Surrogate-model predictions

| crystal | space group | system | functional | remark | result |
|---|---|---|---|---|---|
| 4H-SiC | - | Bi_Si-F_C associate | ML-DFT-HSE06 | shallow levels aren't counted | charge-state transition level (0/-1) under the CBM 0.29 eV |
| MgO | - | As_Mg-B_Mg associate | surrogate DFT-HSE06 | shallow levels aren't counted | charge-state transition level (+3/+2) referenced to the VBM 1.9 eV |
| α-quartz SiO₂ | - | Kᵢ-Naᵢ associate | surrogate DFT-HSE06 | - | pair binding energy (positive if bound) for neutral defects 3.65 eV |
| rutile SnO2 | P42/mnm | interstitial Li next to interstitial N | ML-DFT-HSE06 | - | pair binding energy (positive if bound) for Liᵢ[+1] + Nᵢ[+3] -> (Liᵢ–Nᵢ)[+4] -0.72 eV |